Estimated by a model fitted to DFT

{"formula": "Na(110) on top of wurtzite-type GaN(10−10)", "xc": "surrogate r2SCAN+rVV10", "remark": "this method failed its lab check", "work of separation [J/m²]": 1.07}
{"formula": "P4₂/mnm MgF₂(110) on an I-42d CdSiAs₂(101) substrate", "xc": "surrogate r2SCAN+rVV10", "work of separation [J/m²]": 0.37}
{"formula": "I4₁/amd Mo₂N(101) on a P-6m2 TaN(11-20) substrate", "xc": "surrogate r2SCAN+rVV10", "work of separation [J/m²]": 4.53}
{"formula": "Pm-3m TbHg(110) on Pnma Ir2Si(010)", "xc": "surrogate r2SCAN+rVV10", "work of separation [J/m²]": 3.5}
{"formula": "Im-3m W(100) on a P6₃/mmc Mo₂GaC(0001) substrate", "xc": "surrogate r2SCAN+rVV10", "work of separation [J/m²]": 5.78}
{"formula": "Pm-3m HoRh(110) on Pm-3m SrHg(111)", "xc": "surrogate r2SCAN+rVV10", "work of separation [J/m²]": 1.79}
{"formula": "I4/mmm Ba₃In₂O₆(001) on a P-3m1 CaMg₂As₂(10-11) substrate", "xc": "surrogate r2SCAN+rVV10", "work of separation [J/m²]": 1.15}
{"formula": "Pnma Ru₂Si(010) on a Fd-3m LaRh₂(110) substrate", "xc": "surrogate r2SCAN+rVV10", "work of separation [J/m²]": 3.98}
{"formula": "P-3m1 Pd3P2S8(0001) on P-3m1 MgAl2C2(0001)", "xc": "surrogate r2SCAN+rVV10", "work of separation [J/m²]": 0.43}
{"formula": "P-62m TaN(10-10) on Pm-3m FeNi3(111)", "xc": "surrogate r2SCAN+rVV10", "work of separation [J/m²]": 3.81}
{"formula": "Fm-3m CeO₂(110) on a P-4m2 HgCdTe₂(001) [zincblende (100)] substrate", "xc": "surrogate r2SCAN+rVV10", "work of separation [J/m²]": 0.38}
{"formula": "Ca(001) on Si2N2O(110) (sinoite structure)", "xc": "surrogate r2SCAN+rVV10", "remark": "this method failed its lab check", "work of separation [J/m²]": 2.36}
{"formula": "P6₃/mmc LaSeF(10-10) on an I4/mmm Rb₂HgO₂(001) substrate", "xc": "surrogate r2SCAN+rVV10", "work of separation [J/m²]": 0.38}
{"formula": "Rh(111) on top of TaN-terminated TaN(0001) (ε-TaN type)", "xc": "surrogate r2SCAN+rVV10", "remark": "this method has passed no lab check, and failed one on pairs that react", "work of separation [J/m²]": 3.18}
{"formula": "Pm-3m ScRh₃(100) on an I4/mmm Sm₂O₂Te(102) substrate", "xc": "surrogate r2SCAN+rVV10", "remark": "this method failed a lab check: work of separation", "work of separation [J/m²]": 1.96}
{"formula": "P6/mmm SrAg₅(11-21) on an I4/mcm TiSb₂(112) substrate", "xc": "surrogate r2SCAN+rVV10", "work of separation [J/m²]": 1.76}
{"formula": "Pm-3m NdZn(100) on a P4₂/mnm CrO₂(100) substrate", "xc": "surrogate r2SCAN+rVV10", "work of separation [J/m²]": 3.81}
{"formula": "Pd(111) on top of GeO₂(100) (rutile type)", "xc": "surrogate r2SCAN+rVV10", "remark": "this method failed a lab check: a work of adhesion's change between two substrates", "work of separation [J/m²]": 0.73}
{"formula": "AgMg(110) on top of lithium metasilicate-type Li₂SiO₃(100)", "xc": "surrogate r2SCAN+rVV10", "remark": "this method failed a lab check: a work of adhesion's change between two substrates", "work of separation [J/m²]": 0.45}
{"formula": "Fm-3m Co(110) on Fd-3m Lu2Ti2O7(110)", "xc": "surrogate r2SCAN+rVV10", "remark": "this method failed a lab check: work of separation", "work of separation [J/m²]": 1.37}
{"formula": "F-43m ZnTe(110) on a F-43m YNiSb(100) substrate", "xc": "surrogate r2SCAN+rVV10", "work of separation [J/m²]": 0.93}
{"formula": "P6₃/mmc AgCoO₂(0001) on a Pnma ScAlO₃(110) substrate", "xc": "surrogate r2SCAN+rVV10", "work of separation [J/m²]": 1.46}
{"formula": "I4₁/a SrWO₄(101) on a Pnma Sr₂Sn(101) substrate", "xc": "surrogate r2SCAN+rVV10", "work of separation [J/m²]": 1.33}
{"formula": "R-3m LiPb(11-20) on a Fm-3m Li₂S(111) substrate", "xc": "surrogate r2SCAN+rVV10", "remark": "this method failed a lab check: work of separation", "work of separation [J/m²]": 0.47}